compound	space group	theory	result
SnInRbBr6	P312, no. 149	ML-r2SCAN+rVV10	electron effective mass along c 0.9 m_0
Ga9Pd2Y3	Immm, no. 71	ML-DFT-r2SCAN	R(450 nm) 57 %
Ni2SbO6As	Cmcm, no. 63	ML-r2SCAN shifted to the HSE06 gap	double refraction for 589 nm light 0.08
Ge16F10CdN6S2	P-1, no. 2	ML-DFT-r2SCAN	r2SCAN-calculated gap in the absence of spin-orbit effects 1.8 eV